ML estimates for materials that may not exist.

crystal	space group	system	functional	remark	result
HfVSn	P4/nmm, no. 129	-	ML-r²SCAN	-	bulk modulus B 116 GPa
a-Zr₄₈Cu₁₉Ir₁₈Ta₁₅	-	-	ML-r²SCAN	a learned potential made the glass; the modulus is about 15% above a fully relaxed glass's	Young's modulus 92 GPa
non-crystalline Si₀.₅₆La₀.₄₄O₁.₅₂₆N₀.₁₇	-	-	ML-r²SCAN	a learned potential made the glass	predicted E_gap (incl. tail states) 3.85 eV
ordered Cd₀.₅Zn₀.₅Se	P-4m2, no. 115	Li_Zn defect	ML-r²SCAN+rVV10 with HSE06 band edges	further charges may be stable	(0/-1) level relative to the valence band maximum 0.06 eV
BaSi–AlN(10-10) interface	-	-	ML-r²SCAN	-	interfacial energy σ 1.74 J m⁻²
KAlTe₂	Imma, no. 74	-	ML-r²SCAN	-	G-modulus 9.5 GPa
CrFeIrGe	F-43m, no. 216	-	ML-r²SCAN	-	bulk modulus B 195 GPa
Tl₂ReTcSe₄	R-3, no. 148	-	ML-r²SCAN+rVV10	-	bulk modulus B 34.1 GPa
a-Ta₅₈W₂₅Al₁₇	-	-	ML-r²SCAN	a learned potential made the glass	density 14.86 g/cm³
F-43m CdSe(110)/P4/nmm Sr₂OTe(001) heterojunction	-	-	ML-r²SCAN+rVV10 with HSE06 band edges	-	valence band offset of the film with respect to the substrate -0.25 eV
ML ZrNCl on a NiSi₂(111) electrode	-	-	ML-r²SCAN+rVV10	-	rigid work of separation 0.27 J m⁻²
C₆H₁₁N₃O₃	P2₁, no. 4	-	ML-r²SCAN+rVV10	-	G-modulus 7.4 GPa